Estimated by a model fitted to DFT

According to surrogate r²SCAN+rVV10, P-3m1 BaMg2Sb2(0001) on P-1 In4Sn3O12(001) has a W_sep of 2.21 J/m2.
According to surrogate r²SCAN+rVV10, AlP(110) [F-43m] on BaTiO3(110) [P4mm] has a W_sep of 1.79 J/m2.
According to surrogate r²SCAN+rVV10, Au(110) [Fm-3m] on RbDyO2(10-14) [R-3m] (remark: this method failed a lab check: work of separation) has a W_sep of 0.9 J/m2.
According to surrogate r²SCAN+rVV10, Ba2ZnAs2(010) [Ibam] on SiC2N4(100) [Pn-3m] has a W_sep of 0.88 J/m2.
According to surrogate r²SCAN+rVV10, Ta2B(101) [I4/mcm] on CaTi2O4(010) [Cmcm] has a W_sep of 3.1 J/m2.
At the surrogate r²SCAN+rVV10 level, Na(100) [Im-3m] on CoPt(001) [P4/mmm] shows a W_sep of 1.98 J/m2.
At the surrogate r²SCAN+rVV10 level, ZnSe(110) [F-43m] on K3Bi(10-10) [P6_3/mmc] shows a W_sep of 0.55 J/m2.
At the surrogate r²SCAN+rVV10 level, BaMoO3(100) [Pm-3m] on NaYS2(10-14) [R-3m] (remark: this method failed a lab check: work of separation) shows a W_sep of 1.87 J/m2.